# Surrogate-model predictions for real and hypothetical materials (not first-principles results)

Calculations on amorphous Sr60Si40 oxynitride with 24% N with ML-r2SCAN (remark: a learned potential made the glass) yield a formation energy of -2.7 eV per atom.
Calculations on amorphous Y41Si33Al26 oxide with ML-r2SCAN (remark: a learned potential made the glass) yield a formation energy of -3.4 eV per atom.
Calculations on amorphous Sr0.49Si0.42Ta0.09O1.29N0.18 with ML-r2SCAN (remark: a learned potential made the glass) yield a formation energy of -2.9 eV per atom.
Calculations on amorphous Al0.62Si0.38O1.15N0.36 with ML-r2SCAN (remark: a learned potential made the glass) yield a formation energy of -2.5 eV per atom.
Calculations on glassy silicon aluminum tantalum oxynitride (Al/(Si+Al+Ta) = 0.4, Ta/(Si+Al+Ta) = 0.04, N/(N+O) = 0.1) with ML-r2SCAN (remark: a learned potential made the glass) yield a formation energy of -2.8 eV per atom.
With ML-r2SCAN, we obtain for amorphous Si0.56Ti0.44O1.8N0.14 (remark: a learned potential made the glass) a formation energy of -2.8 eV per atom.
Calculations on amorphous Si0.53La0.31Ta0.16O1.62N0.2 with ML-r2SCAN (remark: a learned potential made the glass) yield a formation energy of -3.0 eV per atom.
With ML-r2SCAN, we obtain for amorphous Si52Au48 oxide (remark: a learned potential made the glass) a formation energy of -2.2 eV per atom.
With ML-r2SCAN, we obtain for amorphous As43Ti29Y28 oxide (remark: a learned potential made the glass) a formation energy of -2.8 eV per atom.
With ML-r2SCAN+D3, we obtain for amorphous Y18Ge14Te68 (at.%) (remark: a learned potential made the glass) a formation energy of -0.3 eV per atom.
Calculations on amorphous Si12Sb26Te20Se42 (at.%) with ML-r2SCAN+D3 (remark: a learned potential made the glass) yield a formation energy of -0.2 eV per atom.
With ML-r2SCAN, we obtain for amorphous Si0.67Sc0.2Al0.13O1.2N0.42 (remark: a learned potential made the glass) a formation energy of -2.5 eV per atom.
With ML-r2SCAN+D3, we obtain for amorphous Ge23Si8Te53Se16 (remark: a learned potential made the glass) a formation energy of 0.0 eV per atom.
With ML-r2SCAN, we obtain for amorphous Al54Ge46 oxynitride with 33% N (remark: a learned potential made the glass) a formation energy of -2.0 eV per atom.
With ML-r2SCAN+D3, we obtain for amorphous Ge37Sb17Se46 (remark: a learned potential made the glass) a formation energy of -0.1 eV per atom.
With ML-r2SCAN+D3, we obtain for amorphous Ga18As27Se41S14 (at.%) (remark: a learned potential made the glass) a formation energy of -0.3 eV per atom.
Calculations on amorphous Si6As22Sb11Te25Se36 (at.%) with ML-r2SCAN+D3 (remark: a learned potential made the glass) yield a formation energy of -0.1 eV per atom.
With ML-r2SCAN+D3, we obtain for amorphous As19Se34S47 (at.%) (remark: a learned potential made the glass) a formation energy of 0.0 eV per atom.
Calculations on amorphous Ga31Ge16Si19Se34 (at.%) with ML-r2SCAN+D3 (remark: a learned potential made the glass) yield a formation energy of -0.3 eV per atom.
Calculations on amorphous (SiO2)0.8(SrO)0.2 with ML-r2SCAN (remark: a learned potential made the glass) yield a formation energy of -3.0 eV per atom.
Calculations on amorphous Sb16Te41Se43 (at.%) with ML-r2SCAN+D3 (remark: a learned potential made the glass) yield a formation energy of 0.0 eV per atom.
Calculations on amorphous SiO2-Y2O3-Al2O3 (molar ratio 86.4:7.4:6.2) with ML-r2SCAN (remark: a learned potential made the glass) yield a formation energy of -3.0 eV per atom.
Calculations on amorphous (SiO2)0.523(Nb2O5)0.163(MgO)0.256(SrO)0.058 with ML-r2SCAN (remark: a learned potential made the glass) yield a formation energy of -2.9 eV per atom.
Calculations on amorphous S59Y41 oxynitride with 29% N with ML-r2SCAN (remark: a learned potential made the glass) yield a formation energy of -2.3 eV per atom.